Machine-learning estimates, not calculations

{"compound": "ZrSe₃(001) grown on FeAs₂(010)", "method": "estimated r²SCAN+rVV10", "work of separation [J/m²]": 0.28}
{"compound": "P63/mmc WS2(0001) on P-31m BaSb2O6(11-20)", "method": "estimated r²SCAN+rVV10", "work of separation [J/m²]": 0.31}
{"compound": "P2/c Lu2WO6(101) on R-3m B6As(0001)", "method": "estimated r²SCAN+rVV10", "work of separation [J/m²]": 2.92}
{"compound": "TiH₂(112) grown on SrTe(100)", "method": "estimated r²SCAN+rVV10", "remark": "this method failed a lab check: work of separation", "work of separation [J/m²]": 0.91}